Estimates for ideal, clean interfaces

[ML-r²SCAN+rVV10] BaSiF6 (11-20)/BaMg2Sb2 (10-11) stack: work of separation per unit area = 0.35 J/m2
[ML-r²SCAN+rVV10] YZn (110)/RbNdS2 (10-14) stack (remark: this method failed a lab check: work of separation): work of separation per unit area = 0.86 J/m2
[ML-r²SCAN+rVV10] Fm-3m Al(100) on P42/mnm CoGa3(001): work of separation per unit area = 2.74 J/m2
[ML-r²SCAN+rVV10] Ba4As2O (001)/rhombohedral Ga2O3 (01-12) stack: work of separation per unit area = 1.15 J/m2
[ML-r²SCAN+rVV10] Ta2GaC (0001)/ZrW2 (100) stack: work of separation per unit area = 4.98 J/m2
[ML-r²SCAN+rVV10] ZrH2 (101)/SrMg (110) stack: work of separation per unit area = 1.4 J/m2
[ML-r²SCAN+rVV10] CuSe2 (010)/Si (100) stack (remark: this method failed a lab check: work of separation): work of separation per unit area = 2.63 J/m2
[ML-r²SCAN+rVV10] Cmcm Ca3VN3(100) on I-42d CuBS2(101): work of separation per unit area = 1.41 J/m2
[ML-r²SCAN+rVV10] P-3m1 Ta2C(10-10) on P63/mcm Zr5Si3(10-11): work of separation per unit area = 4.46 J/m2
[ML-r²SCAN+rVV10] CuAl2 (110)/FeNi3 (100) stack: work of separation per unit area = 4.41 J/m2
[ML-r²SCAN+rVV10] YAg (110)/Zn (0001) stack: work of separation per unit area = 2.1 J/m2
[ML-r²SCAN+rVV10] TbTe (100)/Pd (100) stack: work of separation per unit area = 2.91 J/m2